Estimates, from a fitted model

# ML-estimated band gap energy [eV]; ML-estimated enthalpy of formation ΔH_f [eV/at.]; ML-estimated highest Γ-point phonon frequency [cm⁻¹]; ML-estimated electronic dielectric constant; ML-estimated total thermal conductivity [W/(m K)]
LiErSiS₄ | 3.50 -1.58 550 5.2 1.53
Cs₂SiSe₃ | 2.87 -1.22 480 3.7 0.64
Pna2₁ K₃Ga₂As₃O₁₂ | 4.53 -1.94 960 2.6 2.30
CoH₁.₈F₀.₂O₂ | 3.05 -1.24 3300 3.2 3.89
MgO₀.₂₇Te₀.₇₃ | 2.37 -1.46 440 5.2 2.33
KNb₀.₅₈Sb₁.₄₂O₄ | 3.10 -2.04 820 4.0 1.17
O₀.₈Na₀.₂F₄ | 4.18 -0.41 1200 2.5 1.28
Fe4IBr3O4 | 2.01 -1.20 660 5.3 4.38
ordered Si₀.₅Ge₀.₅S₂ | 3.55 -0.65 540 5.0 3.63
Al₁.₅Fe₀.₅O₃ | 2.94 -3.00 820 3.7 9.5
R-3m Ho₀.₂Er₀.₈TlTe₂ | 1.00 -1.12 150 9 0.79
Li₀.₇Ag₂.₃Sb | 0.43 -0.18 230 15 13.4
Cs₂HgOCl₂ | 3.12 -1.56 570 2.9 0.423
MgGeAs2 | 1.49 -0.34 310 10 8.4
Fe₀.₁₇Zr₀.₉₆Hf₀.₀₄Se₂ | 0.40 -1.42 260 12 1.77
Tl₂InGaO₄ | 2.76 -1.46 640 5.0 1.81